crystal & space group & method & remark & predicted energy gap [eV] \\
\hline
NaNbSe2 & No. 194 & ML-HSE06 with spin-orbit coupling & - & 1.0 \\
CaAu2Te2S6 & No. 1 & ML-HSE06 hybrid DFT & - & 1.9 \\
C2RhCl & No. 139 & ML-HSE06 hybrid DFT & - & 0.8 \\
UIn2O6 & C2/m & ML-HSE06 hybrid DFT & - & 3.5 \\
K6Zr7V5Ag2Te23 & No. 15 & ML-HSE06 hybrid DFT & - & 0.6 \\
K2Li2NpTe4 & No. 12 & ML-HSE06 hybrid DFT & - & 1.4 \\
BaMn2ZnPt2O10 & No. 147 & ML-HSE06 hybrid DFT & - & 3.2 \\
Lu2Pt3O10(SeO3)2·H2O & P21/m & ML-HSE06 hybrid DFT & - & 3.3 \\
Na4CeAc3Te8 & C2 & ML-HSE06 hybrid DFT & - & 2.7 \\
TbGaO3 & No. 7 & ML-HSE06 hybrid DFT & 4f levels left out & 5.3 \\
Cs9Rb6Na2TlF18 & No. 12 & ML-HSE06 hybrid DFT & - & 5.7 \\
Ba5Eu5Mg6Cu4Se10O10 & No. 156 & ML-HSE06 hybrid DFT & - & 1.2 \\
CsHgBr3 & No. 5 & ML-HSE06 hybrid DFT & - & 2.8 \\
Pt3Si3Re8Se12S16 & No. 2 & ML-HSE06 hybrid DFT & - & 1.3 \\
RbBiMo2O8 & No. 160 & ML-HSE06 hybrid DFT & - & 4.5 \\
YCu2PuO2S2 & No. 99 & ML-HSE06 hybrid DFT & - & 2.1 \\